At the ML-r2SCAN+rVV10 level, (Al<sub>2</sub>O<sub>3</sub>)<sub>0.534</sub>(Bi<sub>2</sub>O<sub>3</sub>)<sub>0.19</sub>(WO<sub>3</sub>)<sub>0.276</sub> glass (remark: a learned potential made the glass) shows a volumetric mass density of 5.41 g/cc. According to ML-HSE06 hybrid DFT, tetragonal Hf<sub>3</sub>TiO<sub>8</sub> (space group I-42m, no. 121) has a static ε<sub>r</sub> of 40.9. At the ML-HSE06 hybrid DFT level, Si<sub>0.55</sub>Ti<sub>0.4</sub>La<sub>0.05</sub>O<sub>1.67</sub>N<sub>0.21</sub> glass (remark: a learned potential made the glass) shows a predicted energy gap including band tails of 3.61 eV. According to ML-r2SCAN with HSE06 band edges, a F monovacancy in trigonal CaAgGaF<sub>6</sub> (space group P-31c, no. 163) (remark: further charges may be stable) has an E(0/-1) - E<sub>VBM</sub> of 3.34 eV. At the ML-r2SCAN meta-GGA level, tetragonal Ca<sub>2</sub>RhPt<sub>3</sub>Ga<sub>4</sub> (space group P-4m2, no. 115) shows a formation energy of -0.93 eV atom⁻¹. According to ML-HSE06 hybrid DFT, orthorhombic LiLa<sub>2</sub>O<sub>2</sub>(BO<sub>3</sub>) (space group Pbam, no. 55) (remark: without LO-TO splitting) has a highest optical phonon frequency at Γ of 1298 cm^-1. At the ML-r2SCAN+rVV10 level, Sb(0001) on KCl(110) (rock salt structure) (remark: this method failed a lab check) shows a W<sub>sep</sub> of 0.19 J/m2. According to ML-r2SCAN+rVV10, trigonal LiIrMn<sub>2</sub> (space group P-3m1, no. 164) has a bulk elastic modulus of 103 GPa. At the ML-HSE06 + SOC level, InAs<sub>1−x</sub>Sb<sub>x</sub> (x = 0.1875)/Al<sub>x</sub>Ga<sub>1−x</sub>Sb (x = 0.25), pseudomorphic on InP(001) (remark: this method failed a lab check) shows an electron barrier from InAs<sub>0.8125</sub>Sb<sub>0.1875</sub> into Al<sub>0.25</sub>Ga<sub>0.75</sub>Sb of 1.04 eV. At the ML-r2SCAN meta-GGA level, hexagonal BaSr<sub>7</sub>Al<sub>13</sub>Ga<sub>5</sub> (space group P6/mmm, no. 191) shows a mean linear CTE at 300 K of 15.4 ppm/°C. According to ML-r2SCAN meta-GGA, tetragonal Tl<sub>2</sub>InCuGeSe<sub>7</sub> (space group P4/nmm, no. 129) (remark: without LO-TO splitting) has a highest optical phonon frequency at Γ of 288 cm^-1. At the ML-r2SCAN+rVV10 with HSE06 band edges level, P-3m1 CaI2(0001) on Fm-3m K2O(110) shows a hole barrier from CaI<sub>2</sub> into K<sub>2</sub>O of -3.04 eV.